Rough figures, taken from calculations and perturbed at random.

Within the approximate r²SCAN+rVV10 with HSE06 band edges approximation, the electron barrier from the lower sheet into the upper for a vertical BiOCl/PtTeSe heterostructure of monolayers takes the value about -0.1 eV.
The table lists the approximate HSE06 binding energy (positive if they attract) (between neutral defects) for a complex of Zn replacing Ga and Be replacing Ga (Zn_Ga–Be_Ga) in CuAu-I ordered In0.5Ga0.5As (P-4m2, ordered alloy) as 0.02 eV.
Based on approximate r²SCAN with HSE06 band edges, the electron barrier for a ScCo/AlN (0001) stack (remark: this method failed its lab check) is estimated at about 2.85 eV.
With approximate r²SCAN+rVV10 with HSE06 band edges, the conduction offset (film less substrate) for a rhombohedral BaTiO3 (11-20)/SiO2 (100) (P41212) junction is about -2.9 eV.
Approximate dielectric-dependent hybrid with spin–orbit coupling | KTaO3/BaTixGe1−xO3 (x = 0.75) grown on SrTiO3(001) | hole barrier from the first layer into the second | -0.70 eV
[approximate HSE06] The binding energy (positive if they attract) (Sn_Si(0) + H_i(+1) → Sn_Si–H_i(+1)) for a complex of interstitial H and Sn replacing Si (H_i–Sn_Si) in alpha-quartz SiO2 is 0.3 eV.
For cadmium in molybdenum at 500 K, we find the approximate r²SCAN segregation energy at the deepest site to be about -1.19 eV.
Going by approximate r²SCAN, the segregation energy (from the interior of AlAs) for interfacial As-site C in the AlAs/GaAs(001) heterostructure (0.78×10¹⁴ cm⁻²) should be about -0.13 eV.
System: diffusion of interstitial Pt in tetragonal SrTiO3 (I4/mcm, q = +2); functional: approximate HSE06; migration barrier (in all three dimensions): about 4.0 eV.
In approximate r²SCAN+rVV10, the unrelaxed work of separation associated with the monolayer SnS2/W (100) interface (remark: the sheet didn't stay whole) is about 8.07 J/m².
Approximate r²SCAN with HSE06 band edges hole barrier for NiGe on ZnO(0001) (remark: this method failed its lab check): about 2.64 eV.
Property: metastable transition level below conduction band (+1/0); system: interstitial H (H_i) in diamond-cubic Ge (Fd-3m); approximate HSE06 value: about 0.17 eV.
The table lists the approximate r²SCAN partition energy (inside AlAs less inside GaAs) for substitutional Mg on the Al or Ga site at the AlAs/GaAs(001) heterointerface (1.56×10¹⁴ cm⁻²) as 0.2 eV.
We report the approximate r²SCAN with HSE06 band edges hole barrier for a ScAs/ZnO (10-10) stack (remark: this method failed its lab check) as 2.82 eV.
Approximate r²SCAN | the interface between AlN and the GaN(0001) substrate | conduction band offset (AlN less GaN) | 1.6 eV
The approximate HSE06 data give the binding energy (positive if they attract) (between neutral defects) for a complex of substitutional Ga and substitutional Au (Ga_Si–Au_Si) in c-Si as 1.1 eV.
The approximate r²SCAN result for the free energy of segregation to grain boundaries of carbon in cobalt at 750 K is -0.81 eV.
This section concerns a crystalline Ti3TaN4/amorphous HfO2 stack, with 2 O/nm² at the interface (remark: a learned potential made the glass), whose unrelaxed work of separation in approximate r²SCAN is 3.50 J/m².
